# Machine-learning estimates for materials that may not exist

1. ZrAg/HfSiO4: ML-r2SCAN (remark: a learned potential made the glass) unrelaxed work of adhesion 1.11 J/m²
2. a-SiO2/(Zr,Po)Ox/a-HfO2 (Zr:Po = 75:25 in the interlayer): ML-r2SCAN (remark: a learned potential made the glass; this method failed a lab check; the HfO2 is largely crystalline) threshold-voltage change (ΔVTH) -0.532 V
3. Ca15ZnSn6Bi3S2 (P2_1/m, monoclinic): ML-r2SCAN+rVV10 bulk modulus K 40.1 GPa
4. glassy Al0.41Ba0.33P0.26O1.59: ML-r2SCAN+rVV10 (remark: a learned potential made the glass) formation energy -3.12 eV atom⁻¹
5. SrCd2AsP (P3m1, trigonal): ML-r2SCAN+rVV10 formation energy per atom -0.77 eV atom⁻¹
6. largely disordered Y/Al2O3: ML-r2SCAN (remark: a learned potential made the glass; this method failed a lab check) Φm,eff 3.30 eV
7. NbN(100)/monolayer InSe: ML-r2SCAN+rVV10 with HSE06 band edges (remark: this method failed a lab check) electron injection barrier 0.27 eV
8. K11Cd2Sb5 (P-1, triclinic): ML-r2SCAN+rVV10 shear modulus 8.6 GPa
9. FeNiAs4 (P21/c), (211) surface: ML-r2SCAN r²SCAN ΔE_ads(O) 0.72 eV
10. glassy Si0.83Ta0.14Al0.03O2.06: ML-HSE06 (remark: a learned potential made the glass) estimated band gap including tail states 5.43 eV
11. MgSc12Al8Zn3 (Cmmm, orthorhombic): ML-r2SCAN bulk modulus K 79 GPa
12. Sc24GeTe11S24 (Pmmm): ML-r2SCAN isotopically pure average lattice thermal conductivity at 300 K (r2SCAN, BTE) 2.80 W/m-K
13. CsPb2PuCl8 (P4mm, tetragonal): ML-r2SCAN+rVV10 me* 21.4 m0
14. CaHfO3 (I4/mcm, tetragonal), (105)-oriented surface, from the bulk band edges: ML-r2SCAN valence band maximum below the vacuum level 5.77 eV
15. NbAlV3CN2 (Amm2, orthorhombic), (011)-oriented surface: ML-r2SCAN+rVV10 workfunction 3.94 eV
16. YNdSe4 (P2_1/c, monoclinic): ML-r2SCANh static dielectric constant ε0 20.8